Surrogate-model predictions

[surrogate HSE06] monoclinic HfO2 (space group P21/c), interstitial Ni next to interstitial O: binding energy Eb for (Ni_i–O_i)[+3] from Ni_i[+3] + O_i[0] (positive means attraction) = 0.29 eV
[estimated HSE06] 4H-SiC (space group P63mc), antisite C on the Si sublattice complexed with a Fe interstitial: binding energy Eb for neutral pair from neutral constituents (positive means attraction) = 0.91 eV